Machine-learning estimates, not calculations

* α-quartz SiO2, first-neighbour pair formed by the S-on-O substitution and the P-on-Si substitution: estimated HSE06 (remark: shallow levels aren't counted) +2/+1 ionization level above the VBM 0.02 eV
* sapphire (alumina), vanadium interstitial neighboring an indium substitutional on aluminum: ML-hybrid DFT (HSE06) (remark: shallow levels aren't counted) trap level Et − Ev (+3/+2) 2.23 eV
* Hf0.5Zr0.5O2 in hafnia's polar orthorhombic form, with Hf and Zr in alternate (001) planes, 1NN complex of Ga substituting for Hf with substitutional Si on the Zr site: ML-predicted HSE06 (remark: shallow levels aren't counted) energy of the +2/+1 transition above the valence band top 0.54 eV
* m-HfO2, nearest-neighbour pair of one Fe atom in place of a host Hf atom and an interstitial Mn atom: ML-estimated HSE06 (remark: shallow levels aren't counted) +4/+3 level relative to the VBM 0.58 eV
* wurtzite GaN (space group P63mc), N monovacancy next to the N vacancy: ML-HSE06 (remark: shallow levels aren't counted) transition level above valence band (+1/0) 2.48 eV
* w-AlN, complex of As substituting for N and S replacing a N atom: ML-estimated HSE06 (remark: shallow levels aren't counted) thermodynamic charge transition level (+3/+2) from the valence band 0.33 eV
* bixbyite In2O3, Cr_i defect with Zn substituting for In as its nearest neighbour: surrogate HSE06 (remark: shallow levels aren't counted) transition level above valence band (+2/+1) 1.84 eV
* silicon, Ge at a site normally held by Si immediately neighbouring K at a site normally held by Si: ML-estimated HSE06 (remark: shallow levels aren't counted) -1/-2 thermodynamic level (from VBM) 1.14 eV
* β-Ga2O3, Nb_Ga-Re_Ga complex: estimated HSE06 (remark: shallow levels aren't counted) thermodynamic charge transition level (+3/+2) from the valence band 2.31 eV
* cubic Sc2O3 (space group Ia-3, #206), defect pair of the vanadium interstitial and a P-on-O substitution: ML-estimated HSE (remark: shallow levels aren't counted) transition level above valence band (+6/+4) 1.66 eV
* C (space group Fd-3m), complex of O in place of one C atom and substitutional Re on the C sublattice: surrogate HSE06 (remark: shallow levels aren't counted) ε(0/-1) above the valence band maximum 3.85 eV
* hexagonal La2O3, nearest-neighbour pair of a single Si atom replacing La and Fe on the La sublattice: ML-HSE06 (remark: shallow levels aren't counted) (0/-2) level measured from the valence band maximum 4.56 eV